According to ML-hybrid DFT (HSE06), In₄Li₁₂Na₄GeTe₁₂ [I23] has a predicted min. direct gap of 1.96 eV.
According to ML-DFT (r2SCAN), TiSrRb₂O₄ [Pmn2₁] has a predicted min. direct gap of 3.83 eV.
At the ML-r2SCAN+U+rVV10 level, UMoO2Cl4 [C2/c] shows a predicted min. direct gap of 1.57 eV.
At the ML-hybrid DFT (HSE06) level, Al₂AuPtPdHf₃P [P3m1] shows a predicted min. direct gap of 0.82 eV.
According to ML-hybrid DFT (HSE06), TaTiGdCaO₇ [Imma] has a predicted min. direct gap of 4.14 eV.
At the ML-DFT (r2SCAN) level, MoAl₃N₅ [Pnma] shows a predicted min. direct gap of 1.56 eV.
According to ML-r2SCAN+rVV10, Zn₃Zr₂Ba₃Si₂O₁₄ [Cmcm] has a predicted min. direct gap of 4.00 eV.
At the ML-hybrid DFT (HSE06) level, PbB₅O₇F₃ [Cmc2₁] shows a predicted min. direct gap of 7.10 eV.
At the ML-DFT (r2SCAN) level, Zr₂Sr₃Sb₂O₁₂ [R3̄m] shows a predicted min. direct gap of 4.20 eV.
According to ML-hybrid DFT (HSE06), GaBa₃SbO₆ [R3̄c] has a predicted min. direct gap of 3.37 eV.
At the ML-r2SCAN+U level, Fe₂YO₃F₃ [Pnna] shows a predicted min. direct gap of 2.75 eV.
According to ML-GW (G₀W₀@r2SCAN), Cd2SnGeP4 [I-4] has a predicted min. direct gap of 1.40 eV.
At the ML-DFT (r2SCAN) level, calcium tellurite (CaTeO₃) [P2₁/c] shows a predicted min. direct gap of 4.16 eV.
According to ML-hybrid DFT (HSE06), Y₂CN₃Cl [P31m] has a predicted min. direct gap of 4.04 eV.
According to ML-hybrid DFT (HSE06), C12H11CdF2N5S3 [P-1] has a predicted min. direct gap of 3.93 eV.
At the ML-r2SCAN+rVV10 level, SnSeBrCl [R3̄m] shows a predicted min. direct gap of 1.68 eV.
At the ML-r2SCAN+rVV10 level, C₄H₁₂CuNO₅ [Cc] shows a predicted min. direct gap of 1.90 eV.
At the ML-r2SCAN+rVV10 level, LaKBr₄ [P2/m] shows a predicted min. direct gap of 3.90 eV.
At the ML-hybrid DFT (HSE06) level, PaRb₃F₈ [I4/mmm] shows a predicted min. direct gap of 6.69 eV.
According to ML-DFT (r2SCAN), Nb₂CuPbO₇ [P2₁/c] has a predicted min. direct gap of 1.28 eV.
At the ML-r2SCAN+rVV10 level, C12H10O2 [Pc] shows a predicted min. direct gap of 2.66 eV.
According to ML-r2SCAN+U, Fe₅Gd₄O₁₆ [P1̄] has a predicted min. direct gap of 0.74 eV.
According to ML-GW (G₀W₀@r2SCAN), Al₄SeS₅ [C2/m] has a predicted min. direct gap of 2.70 eV.
At the ML-hybrid DFT (HSE06) level, Na2Sr2C3N6 [R-3m] shows a predicted min. direct gap of 4.81 eV.